Surrogate-model predictions

{"compound": "BaO(100)/PtP2(100)", "method": "ML-r2SCAN+rVV10", "work of separation [J m-2]": 1.28}
{"compound": "LaPd3(110)/PrMg2(110)", "method": "ML-r2SCAN+rVV10", "work of separation [J m-2]": 3.1}
{"compound": "Fe(100)/Th(110)", "method": "ML-r2SCAN+rVV10", "work of separation [J m-2]": 3.54}
{"compound": "PtGe(001)/hexagonal Si3N4(10-10)", "method": "ML-r2SCAN+rVV10", "remark": "this method failed a lab check: work of separation", "work of separation [J m-2]": 2.12}
{"compound": "Cmcm HfGe2(010) on P-3m1 SnS2(0001)", "method": "ML-r2SCAN+rVV10", "remark": "this method failed a lab check: work of separation", "work of separation [J m-2]": 1.68}
{"compound": "AgGaSe2(103)/Ba4Ta2O9(0001)", "method": "ML-r2SCAN+rVV10", "work of separation [J m-2]": 0.72}
{"compound": "CaS(100)/GdScO3(001)", "method": "ML-r2SCAN+rVV10", "work of separation [J m-2]": 0.89}
{"compound": "SrGa4(103)/SrMg2As2(10-11)", "method": "ML-r2SCAN+rVV10", "remark": "this method failed a lab check: work of separation", "work of separation [J m-2]": 1.04}
{"compound": "δ-NbN(100)/SrSi6N8(010)", "method": "ML-r2SCAN+rVV10", "remark": "this method failed a lab check: work of separation", "work of separation [J m-2]": 1.78}
{"compound": "Sr3BiN(110)/Sc2Si2O7(010)", "method": "ML-r2SCAN+rVV10", "work of separation [J m-2]": 1.61}
{"compound": "LaCu2(10-11)/WP2(010)", "method": "ML-r2SCAN+rVV10", "work of separation [J m-2]": 2.24}
{"compound": "Fm-3m Au(111) on Pnnm CaCl2(100)", "method": "ML-r2SCAN+rVV10", "remark": "this method failed a lab check: work of separation", "work of separation [J m-2]": 0.33}
{"compound": "BiTi8O7(010)/CaSnF6(11-20)", "method": "ML-r2SCAN+rVV10", "remark": "this method failed a lab check: work of separation", "work of separation [J m-2]": 1.91}
{"compound": "Ru(0001) deposited on KBr(001) (rock salt type)", "method": "ML-r2SCAN+rVV10", "remark": "this method failed a lab check: a work of adhesion's change between two substrates", "work of separation [J m-2]": 0.59}
{"compound": "Pm-3m Cu3Au(111) on R-3 In6WO12(0001)", "method": "ML-r2SCAN+rVV10", "remark": "this method failed a lab check: work of separation", "work of separation [J m-2]": 1.1}
{"compound": "VNi3(001)/VRh3(100)", "method": "ML-r2SCAN+rVV10", "work of separation [J m-2]": 5.41}
{"compound": "Cu3Au(111) on Ca-ended CaSnO3(010) (orthorhombic perovskite structure)", "method": "ML-r2SCAN+rVV10", "remark": "this method failed a lab check: a work of adhesion's change between two substrates", "work of separation [J m-2]": 0.96}
{"compound": "MoC(11-20)/WN(10-10)", "method": "ML-r2SCAN+rVV10", "work of separation [J m-2]": 3.26}
{"compound": "Fm-3m AcH2(111) on Pm-3n Mo3Ga(111)", "method": "ML-r2SCAN+rVV10", "work of separation [J m-2]": 2.71}
{"compound": "HoRh(100)/YCuS2(100)", "method": "ML-r2SCAN+rVV10", "remark": "this method failed a lab check: work of separation", "work of separation [J m-2]": 2.1}
{"compound": "MoGe2(001)/Pd(111)", "method": "ML-r2SCAN+rVV10", "work of separation [J m-2]": 3.85}
{"compound": "SnF3(100)/LaOBr(001)", "method": "ML-r2SCAN+rVV10", "work of separation [J m-2]": 0.41}
{"compound": "CaO(100)/CaSO4(001)", "method": "ML-r2SCAN+rVV10", "work of separation [J m-2]": 0.37}
{"compound": "HfRu(100)/Rh(110)", "method": "ML-r2SCAN+rVV10", "work of separation [J m-2]": 5.83}